Machine-learning estimates, not calculations

According to ML-r²SCAN+rVV10, Fm-3m CoSi2(110) on P42/mnm ZnF2(110) (remark: this method failed a lab check: work of separation) has a work of separation of 0.9 J/m2.

According to ML-r²SCAN+rVV10, Im-3m Nb(110) on C2/c Li3TaO4(001) (remark: this method failed a lab check: work of separation) has a work of separation of 1.36 J/m2.

According to ML-r²SCAN+rVV10, W(110) on ZrSi(210) (FeB structure) (remark: this method has passed no lab check, and failed one on pairs that react) has a work of separation of 4.05 J/m2.

According to ML-r²SCAN+rVV10, PbI2(0001) [P6_3mc] [4H polytype] on NaLuS2(10-14) [R-3m] has a work of separation of 0.25 J/m2.

At the ML-r²SCAN+rVV10 level, Cr3C(010) [Pnma] on NaRhO2(0001) [R-3m] (remark: this method failed a lab check: work of separation) shows a work of separation of 1.08 J/m2.

According to ML-r²SCAN+rVV10, MoO3(100) [Pnma] on Si3Ge(112) [P-4m2] [diamond structure (110)] has a work of separation of 1.65 J/m2.

According to ML-r²SCAN+rVV10, Cu3Au(111) on NbN(001) (rock salt structure) (remark: this method has passed no lab check, and failed one on pairs that react) has a work of separation of 1.9 J/m2.

At the ML-r²SCAN+rVV10 level, NbIr(101) [P4/mmm] on Ba2SnO4(001) [I4/mmm] (remark: this method failed a lab check: work of separation) shows a work of separation of 1.37 J/m2.

According to ML-r²SCAN+rVV10, C2/m NbTe2(20-1) on Pm-3n V3Sb(100) has a work of separation of 1.81 J/m2.

According to ML-r²SCAN+rVV10, AuSn(0001) [P6_3/mmc] on NiSb2(010) [Pnnm] has a work of separation of 1.54 J/m2.

At the ML-r²SCAN+rVV10 level, Bi(01-12) [R-3m] on ZnCN2(110) [I-42d] (remark: this method failed a lab check: work of separation) shows a work of separation of 0.33 J/m2.

At the ML-r²SCAN+rVV10 level, TiSi2(021) [Cmcm] on MgS(100) [Fm-3m] (remark: this method failed a lab check: work of separation) shows a work of separation of 0.39 J/m2.

At the ML-r²SCAN+rVV10 level, BaTe2(101) [I4/mcm] on Pd3P2S8(0001) [P-3m1] shows a work of separation of 0.45 J/m2.

According to ML-r²SCAN+rVV10, NiAl(110) [Pm-3m] on Bi2OS2(001) [P4/nmm] (remark: this method failed a lab check: work of separation) has a work of separation of 1 J/m2.

According to ML-r²SCAN+rVV10, Rh2O3(100) [Pbcn] on AlN(11-20) [P6_3mc] has a work of separation of 3.94 J/m2.

According to ML-r²SCAN+rVV10, Th(111) [Fm-3m] on Zr5Te6(10-10) [P-3m1] has a work of separation of 1.67 J/m2.

At the ML-r²SCAN+rVV10 level, TaN(10-10) [P-6m2] on C(0001) [P6_3/mmc] shows a work of separation of 0.49 J/m2.

According to ML-r²SCAN+rVV10, AgAlSe2(101) [I-42d] on CuCrO2(1-102) [R-3m] has a work of separation of 1.3 J/m2.

At the ML-r²SCAN+rVV10 level, the interface between Al3Sc(111) and Re-terminated ReB2(0001) (remark: this method has passed no lab check, and failed one on pairs that react) shows a work of separation of 4.24 J/m2.

At the ML-r²SCAN+rVV10 level, Nb3Ge(100) [Pm-3n] on SmRh(100) [Pm-3m] shows a work of separation of 4.76 J/m2.

At the ML-r²SCAN+rVV10 level, W2B(211) [I4/mcm] on CoB(210) [Pnma] shows a work of separation of 5.13 J/m2.

According to ML-r²SCAN+rVV10, R-3m PtCoO2(0001) on Fm-3m Th(111) has a work of separation of 6.18 J/m2.

At the ML-r²SCAN+rVV10 level, R-3m Ba3P2O8(0001) on P41212 SiO2(101) shows a work of separation of 0.79 J/m2.

At the ML-r²SCAN+rVV10 level, HfH2(112) [I4/mmm] on Mg(10-11) [P6_3/mmc] shows a work of separation of 1.74 J/m2.

At the ML-r²SCAN+rVV10 level, Na(100) [Im-3m] on BaNb4O6(100) [P4/mmm] shows a work of separation of 0.82 J/m2.

At the ML-r²SCAN+rVV10 level, P6/mmm HfB2(11-20) on Pm-3m LaMg(100) shows a work of separation of 2.96 J/m2.

According to ML-r²SCAN+rVV10, TiN(100) [Fm-3m] on PdAs2(100) [Pa-3] has a work of separation of 1.59 J/m2.

According to ML-r²SCAN+rVV10, BN(0001) [P6_3/mmc] on YOF(01-12) [R-3m] has a work of separation of 0.32 J/m2.

According to ML-r²SCAN+rVV10, Fm-3m Ca(100) on R-3m NaYS2(10-14) (remark: this method failed a lab check: work of separation) has a work of separation of 0.99 J/m2.

At the ML-r²SCAN+rVV10 level, the interface between Ta(110) and PbWO4(001) (remark: this method failed a lab check: a work of adhesion's change between two substrates) shows a work of separation of 1.87 J/m2.

According to ML-r²SCAN+rVV10, Pt(110) [Fm-3m] on AlAsO4(01-12) [P3_121] (remark: this method failed a lab check: work of separation) has a work of separation of 1.56 J/m2.

At the ML-r²SCAN+rVV10 level, Imm2 Cu2GeTe3(101) on Fm-3m LaH2(111) shows a work of separation of 1.76 J/m2.